## Mg2SO3 [P-3m1]
ML-r2SCAN + SOC results
SOC-induced valence-band spin splitting: 0.00 meV

## BiLi4O8Y3 [R-3m]
ML-r2SCAN + SOC results
SOC-induced valence-band spin splitting: 0.00 meV

## CsO5RbSi2 [Pnma]
ML-r2SCAN + SOC results
SOC-induced valence-band spin splitting: 0.00 meV

## C13H9BrO2 [P-1]
ML-r2SCAN + SOC results
SOC-induced valence-band spin splitting: 0.00 meV

## Si10H11Br4GaN2 [Cmc21]
ML-r2SCAN + SOC results
SOC-induced valence-band spin splitting: 1.61 meV

## B2GeTe [I-42d]
ML-r2SCAN + SOC results
SOC-induced valence-band spin splitting: 0.04 meV

## Cs2I6O18Sn [R-3]
ML-r2SCAN + SOC results
SOC-induced valence-band spin splitting: 0.00 meV

## C20H20B2Se8 [P21]
ML-r2SCAN + SOC results
SOC-induced valence-band spin splitting: 6.48 meV

## BaIn2Te4 [I422]
ML-r2SCAN + SOC results
SOC-induced valence-band spin splitting: 0.03 meV

## BaCa16Mg3Se20 [C2/m]
ML-r2SCAN + SOC results
SOC-induced valence-band spin splitting: 0.00 meV

## CaCrN4Th [P21/m]
ML-r2SCAN + SOC results
SOC-induced valence-band spin splitting: 0.00 meV

## Pb(SCN)2 [C2/c]
ML-r2SCAN + SOC results
SOC-induced valence-band spin splitting: 0.00 meV

## BeLa3LiSe6 [C2]
ML-r2SCAN + SOC results
SOC-induced valence-band spin splitting: 0.24 meV

## Ga2Li3O12P3 [R-3]
ML-r2SCAN + SOC results
SOC-induced valence-band spin splitting: 0.00 meV

## Ag5H4Br [Immm]
ML-r2SCAN + SOC results
SOC-induced valence-band spin splitting: 0.00 meV

## GeNaO5Ta [C2/c]
ML-r2SCAN + SOC results
SOC-induced valence-band spin splitting: 0.00 meV